Estimated by a model fitted to DFT

Within surrogate HSE06 hybrid DFT, a complex of a Zr-site vacancy and As replacing O in baddeleyite (ZrO2) (remark: shallow levels aren't counted) is found to have an ε(+/-) − E_v of 2.79 eV.

Within surrogate HSE06 hybrid DFT, a complex of a Cl interstitial defect and O replacing N in h-BN (remark: shallow levels aren't counted) is found to have an ε(2+/+) − E_v of 1.17 eV.

A complex of a Ge-site vacancy and Zr replacing Ge in hexagonal GeO2 was studied in surrogate HSE06 hybrid DFT (remark: shallow levels aren't counted), where its ε(2-/4-) − E_v equals 4.87 eV.

Within surrogate HSE06 hybrid DFT, a complex of a Na interstitial defect and Li replacing Ga in β-Ga2O3 (remark: shallow levels aren't counted) is found to have an ε(2+/+) − E_v of 0.61 eV.

Within ML-predicted HSE06 hybrid DFT, S on O's site next to interstitial Cr in alpha-quartz SiO2 [P3221] (remark: shallow levels aren't counted) is found to have an ε(0/-) − E_v of 7.11 eV.

Within ML-estimated HSE06 hybrid DFT, a complex of Li replacing Hf and In replacing Hf in baddeleyite-type HfO2 (remark: shallow levels aren't counted) is found to have an ε(2-/4-) − E_v of 2.13 eV.

A complex of a vanadium interstitial defect and a H interstitial defect in w-AlN was studied in estimated HSE06 hybrid DFT (remark: shallow levels aren't counted), where its ε(+/0) − E_v equals 3.63 eV.

Within ML-predicted HSE06 hybrid DFT, a complex of an O-site vacancy and Zr replacing Be in wurtzite BeO (remark: shallow levels aren't counted) is found to have an ε(3-/4-) − E_v of 9.38 eV.

A complex of a Cu interstitial defect and a Cu interstitial defect in diamond cubic Si [Fd-3m] was studied in ML-HSE06 hybrid DFT (remark: shallow levels aren't counted), where its ε(2+/+) − E_v equals 0.55 eV.

Within estimated HSE06 hybrid DFT, Si on O's site next to Ti on Al's site in theta-Al2O3 [C2/m] (remark: shallow levels aren't counted) is found to have an ε(5+/4+) − E_v of 1.27 eV.

Within ML-predicted HSE06 hybrid DFT, N on Ge's site next to interstitial F in diamond-cubic Ge [Fd-3m] (remark: shallow levels aren't counted) is found to have an ε(0/2-) − E_v of 0.75 eV.

Within ML-predicted HSE06 hybrid DFT, a complex of Zn replacing C and O replacing C in 4H-SiC [P63mc] (remark: shallow levels aren't counted) is found to have an ε(+/0) − E_v of 0.95 eV.